## La2Mg3Ti3Cl2O11 [P2/c]
ML-r²SCAN results
electron effective mass m*: 4.1 m_0

## Ca2O3 [P2/c]
ML-r2SCAN+rVV10 results
electron effective mass m*: 1.32 m_0

## Ba6N3HBr2 [P-3m1]
ML-r2SCAN+rVV10 results
electron effective mass m*: 0.73 m_0

## KCu2FeV2O9 [Cmcm]
ML-r2SCAN+U+rVV10 results
electron effective mass m*: 10.1 m_0

## NaO2Sc [R-3m]
ML-r²SCAN results
electron effective mass m*: 1.16 m_0

## Ce3K4S8Y [R-3m]
ML-r2SCAN+rVV10 results
electron effective mass m*: 1.28 m_0

## Cl6MnTe [Pnn2]
ML-r2SCAN+rVV10 results
electron effective mass m*: 3.2 m_0

## Cl6InLiRb2 [P-3m1]
ML-r2SCAN+U+rVV10 results
electron effective mass m*: 0.67 m_0

## As4Ba9Ga2S10Sb2 [P-62m]
ML-r2SCAN+rVV10 results
electron effective mass m*: 0.55 m_0

## Bi7MoSi8O28 [P1]
ML-r²SCAN results
electron effective mass m*: 1.35 m_0

## C5H7BrO2Pd [P-1]
ML-r2SCAN+rVV10 results
electron effective mass m*: 5.8 m_0

## C20H14Cl2 [P2_1/c]
ML-r2SCAN+rVV10 results
electron effective mass m*: 4.1 m_0

## Ba2O16Zr7 [R-3]
ML-r²SCAN results
electron effective mass m*: 3.3 m_0

## BCu2S5Se2Sr2Y [Cmcm]
ML-r²SCAN results
electron effective mass m*: 1.01 m_0

## Ba3MgO4 [P-6m2]
ML-r²SCAN results
electron effective mass m*: 0.71 m_0

## NH4Fe(HCTe2)Cl2 [C2/c]
ML-r2SCAN+U+rVV10 results
electron effective mass m*: 2.34 m_0

## Ag3Cl6Sc [R-3]
ML-r2SCAN+rVV10 results
electron effective mass m*: 3.9 m_0

## Rb4CdBr6 [R-3c]
ML-r2SCAN+rVV10 results
electron effective mass m*: 0.44 m_0

## AsCuO6Sb [C2/c]
ML-r²SCAN results
electron effective mass m*: 7.0 m_0

## Al4SnTe7 [Pc]
ML-r2SCAN+rVV10 results
electron effective mass m*: 0.63 m_0

## C14H13Cl2NO4 [P-1]
ML-r2SCAN+rVV10 results
electron effective mass m*: 9.0 m_0

## CaCuH4Rb [P2_1/m]
ML-r²SCAN results
electron effective mass m*: 0.80 m_0

## C3ClO3Tc [I-43m]
ML-r2SCAN+rVV10 results
electron effective mass m*: 4.1 m_0

## Al5Ga2Ni2O20V3 [C2/m]
ML-r2SCAN+U results
electron effective mass m*: 6.9 m_0

## DyKS2 [R-3m]
ML-r2SCAN+rVV10 results
electron effective mass m*: 0.54 m_0

## C6H16Mn2Fe4N2O6P2 [P2_1/c]
ML-r2SCAN+rVV10 results
electron effective mass m*: 14.8 m_0

## BeCuO3Zn [C2/m]
ML-r2SCAN+rVV10 results
electron effective mass m*: 3.4 m_0

## Cl2Cs2F4Te [P-1]
ML-r²SCAN results
electron effective mass m*: 2.51 m_0

## Al2O6Te [P4_2/mnm]
ML-r²SCAN results
electron effective mass m*: 0.46 m_0

## NSbSr2Zn [P2_1/m]
ML-r2SCAN+rVV10 results
electron effective mass m*: 0.82 m_0

## CsLiCdO2 [C2/m]
ML-r²SCAN results
electron effective mass m*: 0.37 m_0

## AgCd2F5 [P3m1]
ML-r²SCAN results
electron effective mass m*: 0.44 m_0